Compound & Space group & Functional & Energy offset of the next same-spin conduction band [eV] \\
\hline
RbGd2CuS4 & P-31m & ML-r2SCAN & 0.09 \\